ML estimates for materials that may not exist (not first-principles results):

ML-DFT-r2SCAN predicts that ordered CaHgZr$_{0.5}$Hf$_{1.5}$O$_{6}$ (P2$_{1}$/c, No. 14) has a formation energy from the elements of -3.01 eV/atom.

ML-r2SCAN+U predicts that Cd2 In2 O14 U1 W2 (P1, No. 1) has a formation energy from the elements of -2.19 eV/atom.

ML-DFT-r2SCAN predicts that Cu1 In1 Rh1 (Cmcm, No. 63) has a formation energy from the elements of -0.24 eV/atom.

ML-DFT-r2SCAN predicts that Ca1 Cu9 La2 (Ima2, No. 46) has a formation energy from the elements of -0.11 eV/atom.